Surrogate-model predictions

Calculations on the (F$_\text{O}$–Lu$_\text{Hf}$) defect complex in ferroelectric orthorhombic hafnium oxide with estimated hybrid DFT (HSE06) yield a binding energy (positive if they attract) (between neutral defects) of 5.49 eV.

With surrogate hybrid DFT (HSE06), we obtain for the (Li$_\text{Zn}$–Cl$_\text{i}$) defect complex in ZnO (zinc oxide) a binding energy (positive if they attract) (Fermi level at mid-gap) of 1.14 eV.

With surrogate hybrid DFT (HSE06), we obtain for Pd$_\text{i}$ migration in HfSiO$_{4}$ (hafnium silicate) (I4$_{1}$/amd) (zircon-type, q = +4) a migration barrier of 1.47 eV.

With ML-hybrid DFT (HSE06), we obtain for the (Se$_\text{N}$–N$_\text{i}$) defect complex in beta-silicon nitride a binding energy (positive if they attract) (between neutral defects) of 3.49 eV.